Approximate values: calculated results with some random noise added.

The approximate r²SCAN result for the segregation energy from bulk Si0.5Ge0.5 of an interstitial oxygen impurity at the film-substrate interface of Si0.5Ge0.5 on Si(111) (0.65×10¹⁴ per cm²) (remark: the alloy is an ordered stand-in) is 0.1 eV.
Going by approximate r²SCAN, the segregation energy from bulk GaAs for the S-on-As or S-on-P substitutional defect at the interface of In0.5Ga0.5P on (001) GaAs (0.78×10¹⁴ per cm²) should be -0.18 eV.
System: Cu as an interstitial at the interface of In0.5Al0.5P on In0.5Ga0.5P(001) (1.55×10¹⁴ per cm²); functional: approximate r²SCAN; segregation energy from bulk In0.5Al0.5P: about 0.0 eV.
The segregation energy from bulk In0.5Ga0.5As obtained with approximate HSE06 for substitutional Mn on the Al, Ga or In site at the In0.5Al0.5As/In0.5Ga0.5As(001) heterointerface (1.44×10¹⁴ per cm²) is 0.03 eV.
For Al in place of Ge or Si at the interface of Si0.5Ge0.5 on Ge(001) (0.78×10¹⁴ per cm²) (remark: the alloy is an ordered stand-in), we find the approximate r²SCAN energy change on moving the impurity from bulk germanium to the interface to be about 0.0 eV.
In the approximate HSE06 description of the Sc-on-Ga or Sc-on-In substitutional defect at the interface of In0.25Ga0.75As on (001) GaAs (1.56×10¹⁴ per cm²), the segregation energy from bulk In0.25Ga0.75As is about 0.10 eV.
For a system consisting of Na as an interstitial at the interface of Si0.75Ge0.25 on Si(001) (1.69×10¹⁴ per cm²) (remark: the alloy is an ordered stand-in), the approximate HSE06 segregation energy from bulk Si0.75Ge0.25 is about 0.02 eV.
